Machine-learning estimates, not calculations

| Crystal | Theory | Remark | Result |
|---|---|---|---|
| TiSi2 (021) [Cmcm] on an orthorhombic Zr2Se (100) substrate | ML-predicted r2SCAN+rVV10 | - | work per unit area to separate the interface into two free surfaces 2.4 J/m² |
| tetragonal Ni2B (101) on a tetragonal Hf3Ge2 (111) substrate | ML-predicted r2SCAN+rVV10 | - | work per unit area to separate the interface into two free surfaces 4.3 J/m² |
| B2 TiRe (110) on a rhombohedral MgTiO3 (01-12) substrate | ML-predicted r2SCAN+rVV10 | this method failed a lab check: work of separation | work per unit area to separate the interface into two free surfaces 2.2 J/m² |
| Pm-3m CuAu3(110) on Cmcm ZrGe2(021) | ML-predicted r2SCAN+rVV10 | - | work per unit area to separate the interface into two free surfaces 2.1 J/m² |
| orthorhombic Ta3S2 (010) on a tetragonal MgF2 (100) substrate | ML-predicted r2SCAN+rVV10 | this method failed a lab check: work of separation | work per unit area to separate the interface into two free surfaces 0.5 J/m² |
| tetragonal TiAlN2 (001) [rock salt (100)] on a hexagonal ScTe (10-11) substrate | ML-predicted r2SCAN+rVV10 | - | work per unit area to separate the interface into two free surfaces 1.4 J/m² |
| Ir (111) bonded to Y-terminated YB2 (11−21) | ML-predicted r2SCAN+rVV10 | this method has passed no lab check, and failed one on pairs that react | reversible work per unit area to separate the interface into two free surfaces 3.5 J/m² |
| Pm-3m YZn(100) on P21 HfZrO4(001) [ferroelectric hafnia (100)] | ML-predicted r2SCAN+rVV10 | this method failed a lab check: work of separation | work per unit area to separate the interface into two free surfaces 3 J/m² |
| orthorhombic HfSi (210) on an orthorhombic NiGe (001) substrate | ML-predicted r2SCAN+rVV10 | - | work per unit area to separate the interface into two free surfaces 2.9 J/m² |
| P63/mmc AlTi4N3(0001) on P-4m2 InGaAs2(100) [zincblende (110)] | ML-predicted r2SCAN+rVV10 | this method failed a lab check: work of separation | work per unit area to separate the interface into two free surfaces 2.9 J/m² |
| Co (0001) bonded to BaF2 (111) | ML-predicted r2SCAN+rVV10 | this method failed a lab check: a work of adhesion's change between two substrates | reversible work per unit area to separate the interface into two free surfaces 0.5 J/m² |
| rhombohedral NiS (02-21) on a trigonal Co2AlSi2 (11-20) substrate | ML-predicted r2SCAN+rVV10 | - | work per unit area to separate the interface into two free surfaces 2.1 J/m² |